Approximate values from a learned model for possibly hypothetical materials (not simulated directly)

When Al2BP3O12(0001) surface (P63/m) is calculated with ML-r2SCAN, the ionization potential is 7.14 eV.
We ran ML-HSE06 with spin–orbit coupling on Al0.9375Ga0.0625Sb/In0.25Al0.75As on In0.0625Al0.9375Sb(001) (remark: this method failed a lab check) and found that its hole barrier from the first layer into the second is 0.26 eV.
When the point defect V_Ti^0 in Ti-Cr-Al compound Ti4CrAl (F-43m) (Ti-rich) is calculated with ML-r2SCAN, the formation energy is 1.88 eV.
When NaPbYBr6 (C2/c) is calculated with ML-HSE06, the estimated band gap is 4.50 eV.
When titanium molybdenum tungsten oxide (Ti2Mo2W3O12) (R-3) is calculated with ML-r²SCAN+U, the hole mass is 4.7 m_e.
When LuSnSb2Ir3Au3(021) surface (Pm) is calculated with ML-PBEsol, the surface energy is 1.13 J/m2.
We ran ML-r²SCAN+rVV10 on C10H9ClN2O6 (P-1) and found that its electron effective mass is 7.8 m_e.
We ran ML-r2SCAN on NbPt on amorphous SiO2 (remark: a learned potential made the glass) and found that its unrelaxed work of separation is 1.30 J/m².
When an a-B0.8Sr0.2O1.4/GaN stack is calculated with ML-r²SCAN with hybrid band edges (remark: a learned potential made the glass; this method failed a lab check), the electron barrier is 3.55 eV.
We ran ML-r²SCAN+U on Sr2MgMoO6 (P21/c) and found that its electron effective mass is 1.49 m_e.
When Fm-3m Au(110) on Cc Cu2SnS3(010) is calculated with ML-r²SCAN+rVV10 (remark: this method failed a lab check), the work of separation is 1.33 J/m².
When WReCd2N3F (P3m1) is calculated with ML-r²SCAN, quasi-harmonic to first order, the mean linear thermal expansion at 300 K by r2SCAN is 8.3 10⁻⁶/K.
When the (111) surface of hafnium scandium indium oxide (HfSc3InO8) (P2/c) is calculated with ML-r2SCAN, the surface energy is 1.26 J/m2.
We ran ML-r2SCAN on the (10-14) surface of Hf2Nb2C3 (R-3m) and found that its surface energy is 2.26 J/m2.
When the dilute limit of Ru doping in Mo is calculated with ML-r2SCAN, the heat of solution from its element is 0.60 eV.
When P212121 ZnO2H2(001) on Pna21 CdP2(100) is calculated with ML-r²SCAN+rVV10 with HSE06 band edges, the valence offset (film less substrate) is -2.70 eV.
When cubic RuAl (100)/cubic MgO (100) is calculated with ML-r²SCAN+rVV10 with HSE06 band edges (remark: this method failed a lab check), the electron barrier is 3.09 eV.
We ran ML-r2SCAN on amorphous Co59Zr16P25 (remark: a learned potential made the glass; the modulus is about 15% above a fully relaxed glass's) and found that its Young's modulus is 167 GPa.
When the (0001) surface of Pr-Hf compound Pr2Hf3 (R-3m) is calculated with ML-r²SCAN+rVV10, the work function is 2.96 eV.
When nickel vanadium oxide (Ni2V2O7) (Fdd2) is calculated with ML-r2SCAN, the electron effective mass is 8.0 m_e.
We ran ML-r²SCAN+rVV10 on MnPbSe4 (P2/m) and found that its shear modulus is 16.2 GPa.
We ran ML-r²SCAN and r²SCAN+rVV10 on SrZn8CdS2O8 (Imm2) and found that its static dielectric constant is 11.2.
We ran ML-r2SCAN on SrPo4O9 (P2/c) (absolute temperature 300 K) and found that its isotopically pure lattice thermal conductivity is 1.16 W/(m K).
When Ga2ZnGeN4(110) surface (I-4) is calculated with ML-r2SCAN, the surface energy is 2.08 J/m2.